ML estimates for materials that may not exist.

[ML-r2SCAN with HSE06 band edges] Ag2CdSiTe2Po2 (No. 5), V_Ag, at the defect's most favorable μ limit (remark: further charges may be stable): E_form (EF at midgap) = 0.17 eV